Within ML-r2SCAN+rVV10, H10C10N3O4 in Cc is found to have an electron effective mass of 9.1 m_e. Within ML-r²SCAN, Fe7Ga3 in R-3m is found to have a plasma frequency of 5.39 eV.